Surrogate-model predictions

crystal  space group  system  theory  result
orthorhombic YF3  Pnma  diffusion of fluorine-site selenium via fluorine vacancies, q=-2  estimated r2SCAN meta-GGA  migration barrier 2.02 eV
alpha-quartz SiO2  -  complex formed by scandium replacing silicon and interstitial carbon  estimated HSE06 hybrid DFT  Eb (Fermi energy at mid-gap, isolated defects minus complex) 1.38 eV
tetragonal GeO2  -  complex formed by iron replacing germanium and interstitial nitrogen  ML-predicted HSE06 hybrid DFT  Eb (neutral defects, isolated defects minus complex) 1.52 eV
wurtzite GaN  P63mc  Y on Ga's site next to Zn on Ga's site  estimated HSE06 hybrid DFT  Eb (Fermi energy at the conduction band edge, isolated defects minus complex) 0.05 eV